Estimated by a model fitted to DFT

Within estimated r2SCAN+rVV10, Te2SO7 (110) (Pmn21)/Mg2V2O7 (001) (P-1) is found to have an ideal work of separation of 0.68 J/m2.

Within estimated r2SCAN+rVV10, Pm-3n Nb3Au(100) on Pa-3 CuS2(100) is found to have an ideal work of separation of 3.91 J/m2.

Within estimated r2SCAN+rVV10, I4122 CdAs2(100) on P-3m1 Ac2O3(0001) is found to have an ideal work of separation of 0.75 J/m2.

Within estimated r2SCAN+rVV10, Ag3PS4 (010) (Pmn21)/KF (100) (Fm-3m) is found to have an ideal work of separation of 0.23 J/m2.

K (111) (Im-3m)/Nb3Au (111) (Pm-3n) was studied in estimated r2SCAN+rVV10, where its ideal work of separation equals 1.15 J/m2.

Within estimated r2SCAN+rVV10, Bi3Se4 (0001) (R-3m)/NbRh3 (110) (Pm-3m) is found to have an ideal work of separation of 2.77 J/m2.

Within estimated r2SCAN+rVV10, Hf3Ge (100) (P42/n)/LiCl (100) (Fm-3m) (remark: this method failed a lab check: work of separation) is found to have an ideal work of separation of 0.71 J/m2.

Nb5N6 (0001) (P63/mcm)/Ag (111) (Fm-3m) was studied in estimated r2SCAN+rVV10, where its ideal work of separation equals 2.08 J/m2.

NdTe (100) (Fm-3m)/BeO (11-20) (P63mc) was studied in estimated r2SCAN+rVV10 (remark: this method failed a lab check: work of separation), where its ideal work of separation equals 0.67 J/m2.

Within estimated r2SCAN+rVV10, TaN (10-10) (P-62m)/Ac (100) (Fm-3m) is found to have an ideal work of separation of 3.26 J/m2.

V3B2 (100) (P4/mbm)/RuP2 (101) (Pnnm) was studied in estimated r2SCAN+rVV10 (remark: this method failed a lab check: work of separation), where its ideal work of separation equals 4.64 J/m2.

Within estimated r2SCAN+rVV10, V3S (101) (I-42m)/FePt (001) (P4/mmm) is found to have an ideal work of separation of 4.67 J/m2.

Within estimated r2SCAN+rVV10, Pm-3m VIr3(100) on R-3m GeSb2Te4(0001) (remark: this method failed a lab check: work of separation) is found to have an ideal work of separation of 2.14 J/m2.

Within estimated r2SCAN+rVV10, HfO2 (100) (Pca21)/CaWO4 (001) (I41/a) is found to have an ideal work of separation of 2.46 J/m2.

Ti (0001) (P63/mmc)/Ni3Si (111) (Pm-3m) was studied in estimated r2SCAN+rVV10, where its ideal work of separation equals 5.16 J/m2.

Within estimated r2SCAN+rVV10, Nb2C (100) (Pnma)/TiS3 (10-1) (P21/m) (remark: this method failed a lab check: work of separation) is found to have an ideal work of separation of 3.05 J/m2.

Within estimated r2SCAN+rVV10, Ti3AlN (110) (Pm-3m)/TiPtGe (110) (F-43m) (remark: this method failed a lab check: work of separation) is found to have an ideal work of separation of 3.97 J/m2.

Fm-3m LaSb(100) on Cmcm ZrSi2(010) was studied in estimated r2SCAN+rVV10, where its ideal work of separation equals 1.59 J/m2.

Within estimated r2SCAN+rVV10, I4/mmm In(101) on P-3m1 SrMg2As2(10-11) (remark: this method failed a lab check: work of separation) is found to have an ideal work of separation of 0.7 J/m2.

Within estimated r2SCAN+rVV10, Hf5Te4 (110) (I4/m)/ZrRh3 (100) (Pm-3m) is found to have an ideal work of separation of 2.69 J/m2.

Sc5Si3 (0001) (P63/mcm)/V2AlC (0001) (P63/mmc) was studied in estimated r2SCAN+rVV10, where its ideal work of separation equals 4.21 J/m2.

Within estimated r2SCAN+rVV10, Ti3SiC2 (0001) (P63/mmc)/IrO2 (101) (P42/mnm) is found to have an ideal work of separation of 6.31 J/m2.

W (100) (Im-3m)/LaCd (100) (Pm-3m) was studied in estimated r2SCAN+rVV10, where its ideal work of separation equals 2.83 J/m2.

Within estimated r2SCAN+rVV10, RhSi (110) (P213)/TiAl (101) (P4/mmm) is found to have an ideal work of separation of 3.26 J/m2.